Surrogate-model predictions for possibly hypothetical materials (not calculations):

Compound  Space group  System  Method  Remark  (0/+1) thermodynamic transition level above the valence band edge [eV]
orthorhombic Ca<sub>2</sub>Ge  Pnma  Gd<sub>Ca</sub>  ML-r2SCAN with HSE06 band edges  further charges may be stable; 4f levels left out  0.72
monoclinic K<sub>2</sub>CO<sub>3</sub>  C2/c  Ag<sub>K</sub>  ML-r2SCAN with HSE06 band edges  further charges may be stable  1.29
monoclinic WSrO<sub>4</sub>  P2/c  W<sub>i</sub>  ML-r2SCAN with HSE06 band edges  further charges may be stable  3.91
orthorhombic Pt<sub>3</sub>Ca<sub>2</sub>Se<sub>8</sub>  Pbam  Pt<sub>Ca</sub>  ML-r2SCAN with HSE06 band edges  further charges may be stable  0.34
tetragonal MgLi<sub>6</sub>Se<sub>4</sub>  P-42m  F<sub>Se</sub>  ML-HSE  further charges may be stable  3.09
cubic Cd<sub>3</sub>MgTe<sub>4</sub>  P-43m  Te<sub>i</sub>  ML-r2SCAN+rVV10 with HSE06 band edges  further charges may be stable  0.38
Mg3Sn6N10  P63/m  N on Sn's site  ML-r2SCAN with HSE06 band edges  further charges may be stable  1.57
monoclinic SrGeS<sub>3</sub>  P2<sub>1</sub>/c  Sr<sub>i</sub>  ML-r2SCAN+rVV10 with HSE06 band edges  further charges may be stable  2.21
triclinic GeH<sub>2</sub>TeO<sub>6</sub>  P1  H<sub>Te</sub>  ML-r2SCAN with HSE06 band edges  further charges may be stable  1.59
monoclinic HgZn<sub>2</sub>GeTe<sub>2</sub>Se<sub>2</sub>  C2  Ru<sub>Zn</sub>  ML-HSE  further charges may be stable  0.24
tetragonal GaZn<sub>2</sub>PN<sub>4</sub>  I-4  Mg<sub>Ga</sub>  ML-r2SCAN with HSE06 band edges  further charges may be stable  0.10
Rh2O3(II)-type Ga<sub>2</sub>O<sub>3</sub>  -  H<sub>i</sub>  ML-r2SCAN with HSE06 band edges  further charges may be stable  4.32
Sb2O3  Pccn  Se on Sb's site  ML-DD-RSH-CAM  further charges may be stable  2.30
rhombohedral NbTa<sub>3</sub>Li<sub>4</sub>O<sub>12</sub>  R3  W<sub>Ta</sub>  ML-r2SCAN with HSE06 band edges  further charges may be stable  4.20
Li2W2O7  P-1  Zn on O's site  ML-HSE  further charges may be stable  4.02
orthorhombic SnCa<sub>2</sub>O<sub>4</sub>  Pbam  Rh<sub>Ca</sub>  ML-HSE  further charges may be stable  2.41
monoclinic C<sub>12</sub>H<sub>14</sub>Cl<sub>2</sub>O<sub>4</sub>  C2/c  V<sub>O</sub>  ML-r2SCAN with HSE06 band edges  further charges may be stable  0.48
monoclinic SiGeO<sub>4</sub>  P2/c  P<sub>Si</sub>  ML-r2SCAN with HSE06 band edges  further charges may be stable  5.27
triclinic Th<sub>2</sub>PN<sub>2</sub>H  P-1  O<sub>N</sub>  ML-r2SCAN with HSE06 band edges  further charges may be stable  1.68
tetragonal CdZnSi<sub>2</sub>As<sub>4</sub>  I-4  V<sub>As</sub>  ML-HSE  further charges may be stable  0.45
triclinic TaSe<sub>4</sub>I  P-1  V<sub>I</sub>  ML-r2SCAN+rVV10 with HSE06 band edges  further charges may be stable  0.72
hexagonal GaN  P6<sub>3</sub>mc  P<sub>N</sub>  ML-HSE  further charges may be stable  0.33
tetragonal ZrMgN<sub>2</sub>  I4<sub>1</sub>/amd  Al<sub>Mg</sub>  ML-r2SCAN with HSE06 band edges  further charges may be stable  1.60
tetragonal PtFeTi<sub>2</sub>Sb<sub>2</sub>  I-42d  O<sub>Sb</sub>  ML-r2SCAN with HSE06 band edges  further charges may be stable  0.36